Properties predicted by machine learning for possibly hypothetical materials:

With ML-r²SCAN, we obtain for Nb$_2$Ga$_3$Bi$_3$ intermetallic in P-4m2 a R at λ = 450 nm of 55.7 %.
With ML-r²SCAN+SOC, we obtain for (H$_3$O)CdBr$_3$ in Pnma a r2SCAN band gap with spin-orbit coupling of 3.37 eV.
Calculations on Zr$_4$Zn$_2$In$_3$Ga$_3$Ag$_2$ in Cmcm with ML-r²SCAN yield a V/N of 19.0 Å3/atom.
Calculations on KCuPaS$_4$ (potassium copper protactinium sulfide) in P2$_1$/m with ML-r²SCAN yield an ε″ (interband, 1.5 eV) of 6.08.